Surrogate-model predictions

I-42m V3S(101) on Im-3m Li(100) was studied in ML-r²SCAN+rVV10, where its separation work equals 1.7 J m⁻². Pd2Si(0001) (P-62m) with a Hf3AlN(010) (Cmcm) overlayer was studied in ML-r²SCAN+rVV10, where its separation work equals 4.3 J m⁻². Within ML-r²SCAN+rVV10, TiSi2(010) (Cmcm) with a Co2MnAl(100) (Fm-3m) overlayer is found to have a separation work of 4.1 J m⁻². Within ML-r²SCAN+rVV10, Rh(100) (Fm-3m) with a Li(111) (Im-3m) overlayer is found to have a separation work of 3.4 J m⁻². PbTe(110) (Fm-3m) with a MoTe2(001) (P2_1/m) overlayer was studied in ML-r²SCAN+rVV10 (remark: this method failed a lab check: work of separation), where its separation work equals 0.4 J m⁻². ZnO(0001)A (P6_3mc) with a La3TaO7(110) (Cmcm) overlayer was studied in ML-r²SCAN+rVV10, where its separation work equals 2.3 J m⁻². ZrTe2(0001) (P-3m1) with a ZrH2(101) (I4/mmm) overlayer was studied in ML-r²SCAN+rVV10, where its separation work equals 0.7 J m⁻². C2/c Pd5B2(100) on P42/mnm SnO2(101) was studied in ML-r²SCAN+rVV10 (remark: this method failed a lab check: work of separation), where its separation work equals 3.1 J m⁻². Within ML-r²SCAN+rVV10, CdCN2(01-12) (R-3m) with a Cu2ZnGeS4(001) (I-42m) overlayer is found to have a separation work of 0.6 J m⁻². Within ML-r²SCAN+rVV10, I41md TaP(001) on C2/m HgCdO2(100) (remark: this method failed a lab check: work of separation) is found to have a separation work of 3.8 J m⁻². Within ML-r²SCAN+rVV10, P63/mmc CrSb(10-10) on Fd-3m SrPd2(100) is found to have a separation work of 1.9 J m⁻². Within ML-r²SCAN+rVV10, NbN(10-11) (P-6m2) with an Ir(110) (Fm-3m) overlayer is found to have a separation work of 5.3 J m⁻². I41md TaP(101) on Pnma SrZnO2(001) was studied in ML-r²SCAN+rVV10 (remark: this method failed a lab check: work of separation), where its separation work equals 2.6 J m⁻². Within ML-r²SCAN+rVV10, P63/mmc Ti(0001) on P4/nmm LaOF(100) (remark: this method failed a lab check: work of separation) is found to have a separation work of 1.6 J m⁻². BAs(111)B (F-43m) with a Ti2Se(010) (Pnnm) overlayer was studied in ML-r²SCAN+rVV10 (remark: this method failed a lab check: work of separation), where its separation work equals 2.5 J m⁻². I4/mcm Zr2Ni(211) on Cmce P(010) was studied in ML-r²SCAN+rVV10 (remark: this method failed a lab check: work of separation), where its separation work equals 3.1 J m⁻².